Surrogate-model predictions for materials that may not exist (not simulated directly).

1. Ag2 Au3 Zr1 (space group P-1): ML-DFT (r2SCAN) ħω_p,min 3.71 eV
2. Be1 Gd1 Mg1 (space group P-62m): ML-DFT (r2SCAN) ħω_p,min 2.18 eV
3. Fe1 I2 Ni1 S2 (space group P-3m1): ML-r²SCAN+rVV10 ħω_p,min 0.50 eV
4. Zr2TaFeCuAu3 (space group Cm): ML-DFT (r2SCAN) ħω_p,min 1.98 eV
5. Co2 Cu3 Ni1 Sr6 (space group P2_1): ML-DFT (r2SCAN) ħω_p,min 1.36 eV
6. MgNi2B2 (space group C2/c): ML-DFT (r2SCAN) ħω_p,min 2.39 eV
7. Al4 Ba2 Li15 Mg3 Pt2 (space group P4/mmm): ML-DFT (r2SCAN) ħω_p,min 2.11 eV
8. LaAl2GaRu (space group I4mm): ML-DFT (r2SCAN) ħω_p,min 3.72 eV
9. Nb1 Pt9 Sc2 (space group P4/mmm): ML-DFT (r2SCAN) ħω_p,min 2.90 eV
10. Al3 Au3 Ca1 (space group P2_1/m): ML-DFT (r2SCAN) ħω_p,min 3.44 eV
11. Ca3Zn2Al9 (space group Immm): ML-DFT (r2SCAN) ħω_p,min 3.87 eV
12. Mn1 Rh3 Y2 (space group R-3m): ML-DFT (r2SCAN) ħω_p,min 3.23 eV
13. Cs3 O6 Rh2 (space group R-3): ML-DFT (r2SCAN) ħω_p,min 0.04 eV
14. Ca3 Ga4 Ge4 (space group C2/m): ML-DFT (r2SCAN) ħω_p,min 2.33 eV
15. Ga1 Pd2 V12 Zn1 (space group Pmmm): ML-DFT (r2SCAN) ħω_p,min 1.76 eV
16. Hf1 Pd3 Sc1 (space group C2/m): ML-DFT (r2SCAN) ħω_p,min 2.96 eV
17. Fe1 Zn2 Zr1 (space group Cmcm): ML-DFT (r2SCAN) ħω_p,min 2.64 eV
18. Cu1 O2 Si3 Zn4 (space group P-4m2): ML-DFT (r2SCAN) ħω_p,min 1.56 eV
19. YMgCo2Ge2 (space group P-3m1): ML-DFT (r2SCAN) ħω_p,min 2.89 eV
20. Ga1 Ge1 Pd2 (space group I-4m2): ML-DFT (r2SCAN) ħω_p,min 5.12 eV
21. Bi1 Rh5 Zn1 (space group P4/mmm): ML-DFT (r2SCAN) ħω_p,min 3.88 eV
22. Hf2 Rh1 Ru1 (space group Cmcm): ML-DFT (r2SCAN) ħω_p,min 3.03 eV
23. Mn3 Ni12 Zn1 (space group P4/mmm): ML-DFT (r2SCAN) ħω_p,min 4.65 eV
24. Ir2 Mo1 Rh6 (space group C2/m): ML-DFT (r2SCAN) ħω_p,min 4.53 eV